Machine-learning estimates, not calculations

## rutile SnO2, Nb occupying one Sn site immediately neighbouring Nb substituting for Sn
ML-predicted HSE06 results
binding energy (positive if they attract) (Nb_Sn(+1) + Nb_Sn(+1) → Nb_Sn–Nb_Sn(+2)): -0.18 eV

## wurtzite AlN, nearest-neighbor pair of an extra, interstitial Li atom and substitutional Sc on the Al sublattice
estimated HSE06 results
binding energy at E_F = the valence band's top: 0.18 eV

## 3C-SiC, nearest-neighbor pair of indium in place of one silicon atom and boron replacing a carbon atom
ML-estimated HSE06 results
neutral binding energy: 1.47 eV

## monoclinic HfO2, Ag at a site normally held by Hf immediately neighbouring the Ta_Hf substitutional defect
ML-HSE06 results
binding energy of the complex formed via Ag_Hf(-1) + Ta_Hf(+1) → Ag_Hf–Ta_Hf(0): 0.42 eV

## theta-Al2O3, Ga_Al-Na_i pair
ML-predicted HSE06 results
charge-neutral pair binding energy: 0.29 eV

## β-Ga2O3 in C2/m, C at an O site paired with a Se atom occupying an O site
surrogate HSE06 results
neutral-state association energy: 0.83 eV

## wurtzite GaN, C on Ga's site next to F on N's site
ML-predicted HSE06 results
stabilization energy of the pair in C_Ga(+1) + F_N(0) → C_Ga–F_N(+1): 2.09 eV

## zinc-blende InP, substitutional Zr on the In site immediately neighbouring a vacant P site
estimated HSE06 results
binding energy for Zr_In(+1) + v_P(+1) → Zr_In–v_P(+2): -0.23 eV